Estimates, from a fitted model

For each compound: ML-estimated heat of formation [eV per atom]; ML-estimated Young modulus [GPa]; ML-estimated Debye θ [kelvins]
H5FO2: -1.2, 24, 364
Se3O8: -0.57, 25, 211
Nd2Bi: -0.9, 74, 188
TiSn [P213]: -0.42, 130, 321
BiSe0.8BrO0.2: -0.64, 35, 135
K2Sm6Zn3Te9S4: -1.5, 51, 187
Ni13Zn126 [P63/mmc]: -0.14, 120, 326
NaB: 0.03, 49, 445
Dy2Hf2S7: -2.0, 110, 288
Hf3Ti7: -0.03, 120, 298
LuNi: -0.44, 90, 231
AsH4I [P63mc]: -0.05, 14, 159
CaMo2Se2O11 [P-1]: -1.8, 68, 334
Ba0.92Sr0.08Fe2S2.26Se0.59: -1.2, 51, 238
LaGa4: -0.52, 100, 301
BaSbF8: -2.9, 46, 253
K4ZnO3: -1.5, 40, 286
Li3InN2 [Ia-3]: -0.49, 170, 579
bromine(V) oxide (Br2O5): 0.03, 28, 222
Tl3AgS2: -0.30, 25, 117
SmCo0.99Fe0.01O2.982: -2.6, 230, 469
Ti0.3Fe0.7O0.98: -2.0, 150, 475
SmIO: -3.0, 56, 202
AsC: 0.36, 130, 418